Surrogate-model predictions

When C in place of one O atom beside substitutional Ba on the Al sublattice in α-Al2O3 is calculated with ML-HSE06 (remark: shallow levels aren't counted), the transition level for -2/-3 relative to the VBM is 5.53 eV.
We ran ML-predicted HSE06 on the In_Hf-H_i complex in HfZrO4 in Pc (an ordered alloy) (remark: shallow levels aren't counted) and found that its +1/0 charge-state transition energy above the VBM is 0.45 eV.
When Ga occupying one Sn site and C occupying one O site on neighbouring sites in rutile SnO2 in P42/mnm is calculated with surrogate HSE06, the binding energy (attraction positive) for C_O(+2) + Ga_Sn(-1) → C_O–Ga_Sn(+1) is 1.75 eV.
We ran ML-predicted r2SCAN on the Ru interstitial carrying total charge 0 in BN in F-43m (zinc-blende) and found that its migration energy is 1.85 eV.
We ran ML-r2SCAN on interstitial Br [-1] in BAs (zinc-blende) and found that its energy barrier for diffusion (excluding formation) is 1.53 eV.
When Sn replacing a C atom beside In at a Si site in 3C-SiC is calculated with estimated HSE06, the complex binding energy, In_Si(0) + Sn_C(+2) → In_Si–Sn_C(+2) is 1.08 eV.
When the B_Cd-V_Cd pair with charge -1 in zinc-blende CdTe is calculated with ML-predicted HSE06, the long-range migration barrier is 1.9 eV.
When a complex of In replacing a Si atom and a S atom occupying a N site in Si2N2O in Cmc21 is calculated with ML-HSE06 (remark: shallow levels aren't counted), the +1/0 charge-state transition energy above the VBM is 0.31 eV.
When Li at a site normally held by Hf adjacent to one Si atom in place of a host Hf atom in m-HfO2 is calculated with estimated HSE06 (remark: shallow levels aren't counted), the location of ε(0/-1) above the valence band edge is 1.13 eV.
We ran surrogate HSE06 on the nearest-neighbour pair of a vacancy left by a missing N atom and a vacancy left by a missing N atom in wurtzite GaN and found that its binding energy at E_F = the valence band's top is -1.73 eV.
When a complex of Mg substituting for Al and Si on the O sublattice at nearest-neighbour separation in rhombohedral LaAlO3 is calculated with ML-estimated HSE06, the complex binding energy for total charge +1 is 0.78 eV.
We ran ML-HSE06 on Ti on Cu's site next to a vacancy of Cu in Cu2O in Pn-3m and found that its neutral-state association energy is 2.33 eV.
We ran surrogate HSE06 on Mg substituting for Zr immediately neighbouring the Cr interstitial in monoclinic ZrO2 and found that its binding energy, neutral complex from neutral partners is 5.64 eV.
We ran surrogate HSE06 on a single Lu atom replacing Si and Si substituting for N on neighbouring sites in beta-Si3N4 in P63/m and found that its complex binding energy, Lu_Si(+1) + Si_N(+2) + h⁺ → Lu_Si–Si_N(+4) is 5.6 eV.
When a W atom occupying a Ge site beside Bi substituting for Ge in SiGe, ordered as zinc blende (the real alloy is random) is calculated with ML-estimated HSE06, the binding energy (positive if they attract) (Bi_Ge(+1) + W_Ge(0) → Bi_Ge–W_Ge(+1)) is 0.18 eV.
When mobile interstitial Mo in charge state +2 in WSe2 (bulk 2H) is calculated with estimated r2SCAN, the migration barrier is 1.35 eV.
We ran ML-estimated HSE06 on a nearest-neighbor pair of an extra, interstitial fluorine atom and magnesium in place of one gallium atom in monoclinic Ga2O3 and found that its binding energy, neutral complex from neutral partners is 0.95 eV.
We ran ML-HSE06 on Cu on In's site next to Si on In's site in bixbyite In2O3 in Ia-3 and found that its binding energy (attraction positive) for Cu_In(+1) + Si_In(+1) → Cu_In–Si_In(+2) is 0.5 eV.
We ran ML-predicted HSE06 on the Zn monovacancy in the first coordination shell of one Se atom in place of a host Te atom in zinc-blende ZnTe (remark: shallow levels aren't counted) and found that its depth of the -1/-2 level below the CBM is 1.72 eV.
We ran surrogate r2SCAN on Pt_i, q = 0 in GaSb in F-43m (zinc-blende) and found that its migration barrier is 0.51 eV.
We ran ML-predicted HSE06 on substitutional Be on the Mg sublattice next to a Fe atom at an interstitial site in rock-salt MgO and found that its binding energy associated with Be_Mg(-1) + Fe_i(0) → Be_Mg–Fe_i(-1) is 1.17 eV.
When the nearest-neighbour configuration of Sr substituting for Ca and the La-on-Ca substitution in CaF2 in Fm-3m is calculated with estimated HSE06 (remark: shallow levels aren't counted), the ε(+2/+1) referenced to the valence band edge is 0.39 eV.
When arsenic in place of one indium atom paired with substitutional beryllium on the indium sublattice in crystalline InGaZnO4, with Ga and Zn ordered in rows is calculated with ML-HSE06, the binding energy for As_In(0) + Be_In(-1) → As_In–Be_In(-1) is 0.29 eV.
When the Sc_Ga-Cr_i pair in zinc-blende GaAs is calculated with surrogate HSE06 (remark: shallow levels aren't counted), the +2/+1 level relative to the VBM is 0.14 eV.